Estimated by a model fitted to DFT

When RuB2(001) with a PaIr3(100) overlayer is calculated with ML-predicted r2SCAN+rVV10, the work of separation W_sep is 4.81 J/m^2.